Estimates, from a fitted model

compound | ML-estimated total thermal conductivity [W/(m K)]
RuSb3 4.7
EuOF 4.6
LiNdTi2S6 0.9
Sb3Pd 12
Sn0.3Si0.7S2 (P-3m1) 2.9
NaY0.2Lu0.8F4 3.1
NdHo3S6 1.5
SiHg2GeSb4 1.6
CoH2Se2O8 2.1
NaNdTi2O6 2.0
MnNbTe3 (C2/m) 1.7
FeCoP4O12 3.1
La2Tl3Zn3As5 1.2
Lu2TiTe5 0.9
ClF 1.8
KAg2I3 0.19
Cu0.68Ag0.3Ga0.08In0.92Te2 1.6
Sc0.96Yb1.04Si2O7 (C2/m) 5.0
S6PdSb2 4.6
Ba2ZnP4H6O16 1.3
Cr2FeWSeS5 3.7
Nb2Ni4Ga2SO14 2.3
Sr3Ir4Si13 11
Ho2Pt2O5 5.1